Surrogate-model predictions

With ML-r2SCAN+rVV10, we obtain for a cubic NdSe(100)/cubic ZnSe(100) stack (remark: this method failed a lab check: work of separation) a separation work of 0.94 J/m². With ML-r2SCAN+rVV10, we obtain for a bcc Li(110)/monoclinic NdS2(100) stack (remark: this method failed a lab check: work of separation) a separation work of 1.3 J/m². With ML-r2SCAN+rVV10, we obtain for a fcc Ag(100)/trigonal TiTe2(0001) stack a separation work of 1.01 J/m². With ML-r2SCAN+rVV10, we obtain for a FeB-type ZrGe(110)/cubic SiGe(110) stack (remark: this method failed a lab check: work of separation) a separation work of 2.12 J/m². With ML-r2SCAN+rVV10, we obtain for a trigonal Ni2In3(10-10)/cubic Cu3Au(111) stack a separation work of 2.61 J/m². With ML-r2SCAN+rVV10, we obtain for P6/mmm HfB2(11-20) on Cmcm Ta3N5(110) (remark: this method failed a lab check: work of separation) a separation work of 3.56 J/m². Calculations on a film of Pb(001) on ScPO4(100) (zircon type) with ML-r2SCAN+rVV10 (remark: this method failed a lab check: a work of adhesion's change between two substrates) yield an ideal work of separation (W_sep) of 0.37 J/m². With ML-r2SCAN+rVV10, we obtain for a CsCl-type NdHg(100)/orthorhombic Pd7Se4(100) stack a separation work of 3.65 J/m². Calculations on a TaN(10-10) (P-62m)/rhombohedral Ni3Se2(11-20) stack with ML-r2SCAN+rVV10 yield a separation work of 3.86 J/m². With ML-r2SCAN+rVV10, we obtain for an antifluorite Ir2P(110)/hexagonal Mg(0001) stack a separation work of 3.09 J/m². Calculations on a cubic Co2MnGa(110)/trigonal TiTe2(0001) stack with ML-r2SCAN+rVV10 yield a separation work of 1.24 J/m². With ML-r2SCAN+rVV10, we obtain for an orthorhombic Cd2GeAs4(001)/cubic BeS(110) stack a separation work of 0.25 J/m². With ML-r2SCAN+rVV10, we obtain for a chalcopyrite CaGeN2(001)/orthorhombic LaFeO3(100) stack a separation work of 1.68 J/m². With ML-r2SCAN+rVV10, we obtain for a rutile RuO2(100)/orthorhombic Ag2GeO3(011) stack (remark: this method failed a lab check: work of separation) a separation work of 1.6 J/m². Calculations on a L21 Co2FeAl(110)/bcc Mo(111) stack with ML-r2SCAN+rVV10 yield a separation work of 4.12 J/m². With ML-r2SCAN+rVV10, we obtain for a film of Al(111) on TiO2(101) (rutile structure) (remark: this method failed a lab check: a work of adhesion's change between two substrates) an ideal work of separation (W_sep) of 1.29 J/m². Calculations on an orthorhombic Y3Ge4(001)/hexagonal Mg(0001) stack with ML-r2SCAN+rVV10 yield a separation work of 1.41 J/m². With ML-r2SCAN+rVV10, we obtain for a cementite-type Cr3C(010)/orthorhombic RuB2(100) stack a separation work of 6.16 J/m². Calculations on a tetragonal CuAl2(101)/hexagonal Cd(10-10) stack with ML-r2SCAN+rVV10 yield a separation work of 1.54 J/m². Calculations on Pnnm PtGe2(110) on P4/nmm SnO(001) with ML-r2SCAN+rVV10 (remark: this method failed a lab check: work of separation) yield a separation work of 0.44 J/m². With ML-r2SCAN+rVV10, we obtain for an orthorhombic CrB(010)/hexagonal LaGa2(0001) stack a separation work of 3.43 J/m². Calculations on a cubic LaSe(100)/tetragonal Zr5Te4(110) stack with ML-r2SCAN+rVV10 yield a separation work of 0.9 J/m². Calculations on Pm-3m Pd3Sn(100) on Pm-3m ScPt3(111) with ML-r2SCAN+rVV10 yield a separation work of 3.47 J/m². Calculations on a bcc W(100)/B27-TiB(001) stack with ML-r2SCAN+rVV10 yield a separation work of 7.77 J/m². Calculations on Pm-3m ScPd3(111) on P63/mmc Tb(0001) with ML-r2SCAN+rVV10 yield a separation work of 3.28 J/m². With ML-r2SCAN+rVV10, we obtain for I4/mmm TiAl3(001) on Pnma K2SO4(001) (remark: this method failed a lab check: work of separation) a separation work of 0.37 J/m². Calculations on R-3c Ni3C(01-12) on Fm-3m Cu(100) with ML-r2SCAN+rVV10 yield a separation work of 3.9 J/m². Calculations on a c-BN(110)/rock-salt LiF(100) stack with ML-r2SCAN+rVV10 yield a separation work of 0.44 J/m². Calculations on a tetragonal Ti5Se4(110)/cubic CoGa(111) stack with ML-r2SCAN+rVV10 yield a separation work of 2.15 J/m². With ML-r2SCAN+rVV10, we obtain for Pnma NiSi(001) on Pm-3m YAg(100) a separation work of 3.82 J/m². With ML-r2SCAN+rVV10, we obtain for P63/mmc Hf(0001) on Fd-3m Ge(110) (remark: this method failed a lab check: work of separation) a separation work of 3.32 J/m². Calculations on a β′-TaRu(101)/monoclinic TiO(20-1) stack with ML-r2SCAN+rVV10 yield a separation work of 3.45 J/m².